Estimates for ideal, clean interfaces

Crystal; Functional; Remark; Ideal work of separation [J m⁻²]
film of P4/mbm Nb3B2(110) on I4/mmm MoSi2(101); estimated r2SCAN+rVV10; -; 4.68
film of Fm-3m Ni(100) on Cmcm SrSn(010); estimated r2SCAN+rVV10; -; 1.86
Pmc21 ScAlN2(100) [wurtzite (11-20)] on R-3m B6P(0001); estimated r2SCAN+rVV10; -; 3.87
Pd(001)/BeAl2O4(101) (olivine structure) interface; estimated r2SCAN+rVV10; this method failed a lab check: a work of adhesion's change between two substrates; 1.52
film of Cmcm Pd3S(110) on Fm-3m NiSi2(110); estimated r2SCAN+rVV10; -; 2.76
Fm-3m Th(111) on Pnma Co2Si(100); estimated r2SCAN+rVV10; -; 4.52
film of Fm-3m Au(111) on I-42m V3S(110); estimated r2SCAN+rVV10; -; 2.43
P4/nmm ZrS(001) on P-3m1 BaMg2As2(10-11); estimated r2SCAN+rVV10; this method failed a lab check: work of separation; 0.47